Output of a DFT surrogate for known or invented materials (not first-principles results).

We ran ML-r2SCAN+rVV10 on Cs3TlCl6 (P21/c) and found that its electron effective mass m* is 1.42 m_e.
We ran ML-r2SCAN with HSE06's shift on amorphous Se-Ge-W (30 at.% Ge and 11 at.% W, balance Se) (remark: a learned potential made the glass; this method failed a lab check) and found that its predicted Tauc optical gap is 1.42 eV.
When the tetragonal Zr9S2 (001)/tetragonal CaO2 (001) interface is calculated with ML-r2SCAN+rVV10 with HSE06 band edges (remark: this method failed a lab check), the Schottky barrier to the conduction band is 2.34 eV.
When C10H8CoN2O6Pt2 (No. 2) is calculated with ML-r2SCAN+rVV10, the enthalpy of formation is -0.42 eV per atom.
We ran ML-r2SCAN with hybrid band edges on a-ScTaO4 on top of Ge7Sn (remark: a learned potential made the glass; this method failed a lab check) and found that its conduction band lineup (insulator measured from the semiconductor) is 2.54 eV.
When Ti2Fe2Si4GeMo9 (No. 26) is calculated with ML-DFT-r2SCAN, the enthalpy of formation is -0.36 eV per atom.
We ran ML-HSE06 with spin–orbit coupling on the GaAs/In0.375Ga0.625As0.0625P0.9375 heterojunction grown on GaAs(001) (remark: this method failed a lab check) and found that its valence band lineup (first layer measured from the second layer) is 0.39 eV.
When Cs3HfAgBr3F16 (C2/c) is calculated with ML-DFT-HSE06, the ε_inf is 2.39.